Estimates for ideal, clean interfaces

P-421c Pd4Se(110) on Fd-3m YPt2(100) / ML-estimated r2SCAN+rVV10 / separation work: 4.22 J m-2
β-K2SO4(100) on top of rhombohedral InF3(01-12) / ML-estimated r2SCAN+rVV10 / separation work: 0.55 J m-2
Pm-3m Ni3Si(110) on R-3m RbTbSe2(10-11) / ML-estimated r2SCAN+rVV10 (remark: this method failed a lab check: work of separation) / separation work: 1.31 J m-2
cubic Ir(100) on top of rhombohedral BaTiO3(11-20) / ML-estimated r2SCAN+rVV10 (remark: this method failed a lab check: work of separation) / separation work: 1.64 J m-2
Y(0001) on YAlO3(001) (orthorhombic perovskite structure) / ML-estimated r2SCAN+rVV10 (remark: this method failed a lab check: a work of adhesion's change between two substrates) / ideal work of separation (W_sep): 2.1 J m-2
orthorhombic Ti3B4(001) on top of cubic La2O3(110) / ML-estimated r2SCAN+rVV10 (remark: this method failed a lab check: work of separation) / separation work: 1.34 J m-2
tetragonal MoSi2(110) on top of orthorhombic Pd3Te2(110) / ML-estimated r2SCAN+rVV10 / separation work: 2.59 J m-2
monoclinic La2Si2O7(001) on top of orthorhombic CaZrO3(010) / ML-estimated r2SCAN+rVV10 / separation work: 1.32 J m-2
hexagonal Ti2InN(0001) on top of tetragonal CuGaTe2(103) / ML-estimated r2SCAN+rVV10 (remark: this method failed a lab check: work of separation) / separation work: 2.76 J m-2
hexagonal MoC(10-10) on top of rhombohedral RbDyS2(0001) / ML-estimated r2SCAN+rVV10 (remark: this method failed a lab check: work of separation) / separation work: 0.4 J m-2
body-centered tetragonal In(101) on top of tetragonal MnO2(101) / ML-estimated r2SCAN+rVV10 (remark: this method failed a lab check: work of separation) / separation work: 1.62 J m-2
hexagonal WB2(0001) on top of α-Li3N(10-10) / ML-estimated r2SCAN+rVV10 (remark: this method failed a lab check: work of separation) / separation work: 2.28 J m-2
cubic ZnGa2O4(110) on top of tetragonal InGaAs2(100) [zincblende (110)] / ML-estimated r2SCAN+rVV10 / separation work: 1.17 J m-2
hexagonal YCu5(0001) on top of hexagonal VB2(10-12) / ML-estimated r2SCAN+rVV10 / separation work: 3.48 J m-2
I4/mcm Mo5Si3(100) on P63/mmc Ho(10-11) / ML-estimated r2SCAN+rVV10 / separation work: 3.48 J m-2
NaCl-type LaBi(100) on top of monoclinic Ba3P14(010) / ML-estimated r2SCAN+rVV10 (remark: this method failed a lab check: work of separation) / separation work: 0.54 J m-2
Pm-3n Nb3Ge(100) on Pm-3m VRh3(110) / ML-estimated r2SCAN+rVV10 / separation work: 5.41 J m-2
cubic Fe4N(100) on top of trigonal Ta2C(0001) / ML-estimated r2SCAN+rVV10 / separation work: 5.44 J m-2
B2 VTc(100) on top of NaCl-type LiH(100) / ML-estimated r2SCAN+rVV10 (remark: this method failed a lab check: work of separation) / separation work: 1.47 J m-2
cubic InP(110) on top of orthorhombic Ag2O3(010) / ML-estimated r2SCAN+rVV10 / separation work: 4.03 J m-2
tetragonal BaZrN2(001) on top of tetragonal NaMgAs(001) / ML-estimated r2SCAN+rVV10 / separation work: 1.16 J m-2
P-6m2 WC(10-10) on Pnma BaCeO3(010) / ML-estimated r2SCAN+rVV10 (remark: this method failed a lab check: work of separation) / separation work: 1.52 J m-2
Pmc21 AlInN2(100) [wurtzite (11-20)] on Ibam SiS2(110) / ML-estimated r2SCAN+rVV10 / separation work: 0.3 J m-2
face-centered cubic Ag(100) on top of cubic HoTl(111) / ML-estimated r2SCAN+rVV10 / separation work: 1.87 J m-2